Machine-learning estimates, not calculations

Compound & Functional & Remark & Interfacial work of separation [J m⁻²] \\
\hline
Pt$_{2}$B(0001) deposited on Rb$_{2}$Se$_{3}$(110) & estimated r2SCAN+rVV10 & this method failed a lab check: work of separation & 1.05 \\
Fm-3m SrO(100) on R-3m KLaO2(10-14) & estimated r2SCAN+rVV10 & - & 1.38 \\